Surrogate-model predictions

Ti3InN(100) on a TbZn(110) substrate
functional: ML-predicted r2SCAN+rVV10
work per unit area to separate the interface into two free surfaces: 2.79 J m-2

C2/m Hf2Te(001) on Fm-3m Ir(110)
functional: ML-predicted r2SCAN+rVV10
work per unit area to separate the interface into two free surfaces: 3.38 J m-2

tungsten diphosphide (010) on a Mo5Ge3(100) substrate
functional: ML-predicted r2SCAN+rVV10
work per unit area to separate the interface into two free surfaces: 2.19 J m-2

potassium magnesium fluoride (100) on a strontium titanate (110) substrate
functional: ML-predicted r2SCAN+rVV10
work per unit area to separate the interface into two free surfaces: 0.77 J m-2

zirconium monosilicide (111) on a magnesium(10-10) substrate
functional: ML-predicted r2SCAN+rVV10
work per unit area to separate the interface into two free surfaces: 1.69 J m-2

LaCuO3(01-12) on a gallium arsenide (100) substrate
functional: ML-predicted r2SCAN+rVV10
remark: this method failed a lab check: work of separation
work per unit area to separate the interface into two free surfaces: 2.86 J m-2

FeAl3Si2(001) on a lanthanum copper oxyselenide (100) substrate
functional: ML-predicted r2SCAN+rVV10
remark: this method failed a lab check: work of separation
work per unit area to separate the interface into two free surfaces: 1.79 J m-2

Nb4O5(201) on a BaAu2P4(011) substrate
functional: ML-predicted r2SCAN+rVV10
remark: this method failed a lab check: work of separation
work per unit area to separate the interface into two free surfaces: 1.89 J m-2